Learned estimates of DFT results for possibly hypothetical materials (not simulated directly)

Compound	Space group	Case	Functional	Remark	Formation energy in the +1 charge state with the Fermi level at the valence band maximum [eV]
zirconium(IV) oxide (ZrO2)	Pca2_1	titanium dopant on a zirconium site, in the growth regime where the defect forms most readily	ML-r2SCAN with HSE06 band edges	further charges may be stable	-0.05
Ba3HfF10	Cmcm	sulfur dopant on a fluorine site, in the growth regime where the defect forms most readily	ML-r2SCAN with HSE06 band edges	further charges may be stable	-1.37
Bi2O3	P-421c	Br on O's site, in the growth that favours it most	ML-r2SCAN with HSE06 band edges	further charges may be stable	-0.79
Hf8Zr3TiN16	P6_3/mmc	nitrogen vacancy defect, in the growth regime where the defect forms most readily	ML-r2SCAN with HSE06 band edges	further charges may be stable	-0.86
BaP3	C2/m	oxygen dopant on a phosphorus site, in the growth regime where the defect forms most readily	ML-r2SCAN+rVV10 with HSE06 band edges	further charges may be stable	1.67
K30Na15Al2Ga3As20	P2_1	antisite potassium on the sodium sublattice, in the growth regime where the defect forms most readily	ML-r2SCAN+rVV10 with HSE06 band edges	further charges may be stable	0.03
magnesium silicon arsenide (MgSiAs2)	I-42d	cobalt dopant on a magnesium site, in the growth regime where the defect forms most readily	ML-r2SCAN with HSE06 band edges	further charges may be stable	1.43
grossular (Ca3Al2Si3O12)	-	hydrogen at an interstitial site, in the growth regime where the defect forms most readily	ML-r2SCAN with HSE06 band edges	further charges may be stable	-1.95
Cd2SnGeP4	I-4	gallium dopant on a cadmium site, in the growth regime where the defect forms most readily	ML-r2SCAN with HSE06 band edges	further charges may be stable	-0.49
yttrium molybdate (Y2Mo3O12)	Pbcn	hydrogen at an interstitial site, in the growth regime where the defect forms most readily	ML-r2SCAN with HSE06 band edges	further charges may be stable	-2.34
Mg6Se5S	C2/m	Ga on Mg's site, in the growth that favours it most	ML-r2SCAN with HSE06 band edges	further charges may be stable	-0.76
Ba2CaAl2P4	C2/m	silicon dopant on an aluminum site, in the growth regime where the defect forms most readily	ML-r2SCAN+rVV10 with HSE06 band edges	further charges may be stable	-0.01